| Formula | Space group | Case | Method | Remark | Transition level above valence band (0/-1) [eV] |
|---|---|---|---|---|---|
| Mg3CdTe4 | P-43m | Li on Cd's site | ML-r2SCAN+rVV10 with HSE06 band edges | further charges may be stable | 0.53 |
| ordered InAs0.5P0.5 | No. 160 | Sn substituting for In | ML-DFT-HSE06 | further charges may be stable | 1.28 |
| GeO7Ta2 | No. 15 | O interstitial | ML-DFT-HSE06 | further charges may be stable | 2.68 |
| Ba3Sc4O9 | R-3m | La on Ba's site | ML-DD-RSH-CAM | further charges may be stable | 5.57 |
| Ag2MgO8RaV2 | No. 147 | missing O atom | ML-DFT-HSE06 | further charges may be stable | 3.49 |
| BiIr2PTi2 | No. 82 | missing Bi atom | ML-r2SCAN with HSE06 band edges | further charges may be stable | 0.52 |
| Bi2S5 | P1 | S vacancy | ML-DD-RSH-CAM | further charges may be stable | 1.22 |
| barium borophosphate | No. 154 | N substituting for O | ML-DFT-HSE06 | further charges may be stable | 2.22 |
| MgTa2O6 | P42/mnm | Ti on Ta's site | ML-DFT-HSE06 | further charges may be stable | 0.59 |
| Hf3O8Sn | No. 121 | Nb substituting for Hf | ML-r2SCAN with HSE06 band edges | further charges may be stable | 4.42 |
| Mg2Ga5Cu2Bi2Te10As3 | C2 | N on Te's site | ML-r2SCAN+rVV10 with HSE06 band edges | further charges may be stable | 0.02 |
| cubic diamond (carbon) | - | H interstitial | ML-r2SCAN with HSE06 band edges | further charges may be stable | 3.47 |